Estimated by a model fitted to DFT

* hexagonal La₂O₃, Cl–Zr defect pair (ClO–ZrLa): ML-estimated HSE (remark: shallow levels aren't counted) (2+/0) transition level above the valence band 4.62 eV
* cubic Sc₂O₃ (space group Ia-3), P–N defect pair (P_O–Nᵢ): ML-HSE (remark: shallow levels aren't counted) (2+/0) transition level above the valence band 2.97 eV